Rough figures, taken from calculations and perturbed at random

At the approximate r2SCAN meta-GGA level, B migration by the interstitial mechanism in SiC in F-43m (3C, charge +3) shows a migration barrier (in all three dimensions) of 2.58 eV.
At the approximate HSE06 hybrid DFT level, an Y-for-Hf substitution adjacent to an Y-for-Hf substitution in m-HfO$_{2}$ (remark: the host may rearrange around Y_Hf–Y_Hf(+1)) shows a transition level below conduction band (+1/0) of 5.74 eV.